These calculated values have been blurred a little, so none is exact

Migration of the H interstitial in orthorhombic Si2N2O (q=+1) was studied in approximate r²SCAN, where its ΔE_m ([0 0 1] direction) equals 1.64 eV.
Migration of the Sn interstitial in orthorhombic YF3 (q=+4) was studied in approximate HSE06, where its ΔE_m ([0 1 0] direction) equals 1.27 eV.
Vacancy-assisted diffusion of substitutional Sn on Ti sites in C54 TiSi2 was studied in approximate r²SCAN, where its ΔE_m ([1 0 1] direction) equals 3.86 eV.
Within approximate r²SCAN, Ru migration by the interstitial mechanism in CdTe [F-43m] (zinc-blende, charge +2, unpaired electrons: 4) (remark: The search reached its limit of time before it had tried every likely hop, so a lower path is likelier than usual) is found to have a 3D migration energy barrier E_m of 0.23 eV.
Migration of the Al interstitial in α-quartz GeO2 (q=+3) was studied in approximate r²SCAN, where its ΔE_m ([0 0 1] direction) equals 0.22 eV.
Vacancy-assisted diffusion of substitutional F on N sites in wurtzite GaN (q=+3) was studied in approximate HSE06 (remark: The guest and the vacancy have formal charges of one sign, so they may repel, and be kept together only by the definition), where its migration barrier in the (0 0 1) plane equals 3.31 eV.
Mo migration by the interstitial mechanism in ZnO [P63mc] (wurtzite, charge +3, unpaired electrons: 3) was studied in approximate HSE06 (remark: In r2SCAN a form with the displaced host atom further from the guest, or the host further rearranged, lies up to 0.2 eV below the lowest compact form), where its migration barrier in the (0 0 1) plane equals 0.86 eV.
Migration of the Fe interstitial in rhombohedral YOF (q=+1, unpaired electrons: 3) was studied in approximate r²SCAN, where its migration barrier in the (0 0 1) plane equals 1.99 eV.
Within approximate r²SCAN, migration of the Br interstitial in zincblende BAs (q=-1) is found to have a 3D migration energy barrier E_m of 0.82 eV.
Migration of the Pt interstitial in wurtzite BeO (q=+2) was studied in approximate r²SCAN, where its 3D migration energy barrier E_m equals 1.21 eV.
Migration of the vanadium interstitial in anatase TiO2 (q=+5) was studied in approximate r²SCAN, where its 3D migration energy barrier E_m equals 1.97 eV.
Vacancy-assisted diffusion of substitutional Ga on Ta sites in rocksalt TaC was studied in approximate r²SCAN (remark: The lowest form has the vacancy as far from the guest as the definition allows, so they may repel, and be kept together only by the definition), where its 3D migration energy barrier E_m equals 4.37 eV.
Within approximate r²SCAN, W migration by the vacancy mechanism in Ni [Fm-3m] (fcc, on Ni's site, paired with a vacancy of Ni) is found to have a 3D migration energy barrier E_m of 1.77 eV.
Within approximate HSE06, vacancy-assisted diffusion of substitutional Hf on Al sites in zincblende AlAs (q=-2) is found to have a 3D migration energy barrier E_m of 1.56 eV.
Within approximate HSE06, migration of the Ag interstitial in hexagonal BN (q=+1) is found to have a migration barrier in the (0 0 1) plane of 0.48 eV.
Within approximate HSE06, migration of the Ru interstitial in diamond-cubic Ge (q=0, unpaired electrons: 2) is found to have a 3D migration energy barrier E_m of 0.85 eV.
Within approximate r²SCAN, migration of the Br interstitial in bixbyite In2O3 (q=+1) is found to have a 3D migration energy barrier E_m of 1.21 eV.
Migration of the Cl interstitial in rutile SnO2 (q=+1) was studied in approximate HSE06, where its ΔE_m ([0 0 1] direction) equals 0.83 eV.
Within approximate r²SCAN, migration of the Pt interstitial in zincblende InP (q=0) is found to have a 3D migration energy barrier E_m of 0.69 eV.
Migration of the Co interstitial in diamond-cubic Si (q=0, unpaired electrons: 1) was studied in approximate r²SCAN, where its 3D migration energy barrier E_m equals 0.64 eV.
Within approximate r²SCAN, migration of the N interstitial in bixbyite Sc2O3 (q=-3) (remark: In r2SCAN a form with the displaced host atom further from the guest, or the host further rearranged, lies up to 0.3 eV below the lowest compact form) is found to have a 3D migration energy barrier E_m of 2.18 eV.
Within approximate r²SCAN, vacancy-assisted diffusion of substitutional C on O sites in garnet Y3Al5O12 (q=0) is found to have a 3D migration energy barrier E_m of 2.64 eV.
Within approximate r²SCAN, migration of the H interstitial in α-quartz SiO2 (q=-1) is found to have a ΔE_m ([0 0 1] direction) of 0.28 eV.
Within approximate r²SCAN, migration of the Ge interstitial in θ-Al2O3 (q=+4) (remark: In r2SCAN a form with the displaced host atom further from the guest, or the host further rearranged, lies up to 0.2 eV below the lowest compact form) is found to have a ΔE_m ([0 1 0] direction) of 1.39 eV.